{"compound": "CdZn₂S₃", "space_group": "Fdd2", "system": "300 K", "method": "ML-r2SCAN", "lattice thermal conductivity at a crystallite size of 100 nm [W m-1 K-1]": 3.40}
{"compound": "Mg₆Ti₅Ge₄PbC₆", "space_group": "P3m1", "method": "ML-r2SCAN", "N(EF) [per eV per atom]": 0.241}
{"compound": "Cu₅Ir₄La", "space_group": "P4/mmm", "method": "ML-r2SCAN", "largest intraband plasma frequency [eV]": 4.64}
{"compound": "LaSb₄", "space_group": "Imma", "method": "ML-r2SCAN", "transverse sound velocity [km s⁻¹]": 1.80}
{"compound": "Rh₂HoB₂C", "space_group": "I4/mmm", "method": "ML-r2SCAN", "electronic density of states at the Fermi level N(EF) [per eV per atom]": 0.321}
{"compound": "Sc₂Ni₅PIr₂Rh₇", "space_group": "I4/mmm", "method": "ML-r2SCAN", "reflectivity at the dip [%]": 59.7}
{"compound": "W₂MnTiC₄", "space_group": "R3m", "method": "ML-r2SCAN", "maximum local magnetic moment [μB]": 2.69}
{"compound": "KCa(CO₃)(OH)", "space_group": "Pmn2₁", "method": "ML-r2SCAN", "maximum effective transverse piezoelectric stress constant of a clamped thin film [C m⁻²]": 0.40}